Ni on Ge's site in Ga2GeTe (I-42d) was studied in ML-r2SCAN+rVV10 with HSE06 band edges (remark: further charges may be stable), where its E_CBM - E(0/-1) equals 0.86 eV.
A hydrogen interstitial defect in ordered In0.75Al0.25As (P-43m) (in the growth limit that most favours this defect) was studied in ML-r2SCAN+rVV10 with HSE06 band edges (remark: further charges may be stable), where its defect formation energy ΔHD,q (q = +1, EF = EV) equals 1.22 eV.
Within ML-r2SCAN, Pt2CuGa intermetallic (Pmmn) is found to have a cohesive energy per atom with spin-orbit coupling (SOC) of 4.69 eV per atom.
scandium rhodium arsenide (ScRh3As) (I4mm) was studied in ML-r2SCAN, where its density of electronic states at εF equals 0.507 per eV per atom.
Within ML-r2SCAN, Rb2Pb(SH)6 (R-3) is found to have an elastic tensor component C13 of 9 GPa.
Ca3Cu8Ga intermetallic (P-6) was studied in ML-r2SCAN, where its mean ε2 over 800–2500 nm (interband only, no Drude term) equals 49.8.
Within ML-r2SCAN+rVV10, amorphous Fe92Sc8 oxide (remark: a learned potential made the glass) is found to have an avg. CN of cations of 5.05.
Within ML-r2SCAN, FeCo4Ni3 intermetallic (Pm) is found to have an Im ε_inter at ħω = 1 eV of 32.9.
N2Ga2Al3 (C2/m) was studied in ML-r2SCAN, where its elastic tensor component C13 equals 60 GPa.
Within ML-r2SCAN, Bi6ZnO4(AsO4)4 (P1) is found to have a κ_min of 0.734 W/m·K.
beryllium mercury sulfide (BeHgS2) (Pmc21) was studied in ML-r2SCAN, where its highest zone-center longitudinal optical phonon frequency equals 583 cm⁻¹.
NbCdZnGa intermetallic (Cmm2) was studied in ML-r2SCAN, where its cohesion energy equals 3.10 eV per atom.
Within ML-HSE06, beryllium silicon nitride (P3m1) is found to have a predicted band gap including spin-orbit coupling of 5.88 eV.
francium lithium copper fluoride (Fr4LiCu3F16) (Cc) was studied in ML-r2SCAN, where its energy distance from the lowest conduction band to the next equals 0.05 eV.
cubic GaAs (110) on top of cubic GaP (100) was studied in ML-r2SCAN+rVV10, where its potential step due to the interface dipole equals -0.46 eV.
Within ML-r2SCAN, hafnium nickel tin nitride (Hf2NiSnN) (P21/m) is found to have an energy of formation including the spin-orbit interaction of -0.95 eV per atom.